# Estimates from a network trained on simulations for real and hypothetical materials (not first-principles results)

ML-r²SCAN predicts that the (110) surface plane of molybdenum trioxide (MoO3) [Pbcn] has an ESS − EV (filled surface states) of 0.22 eV.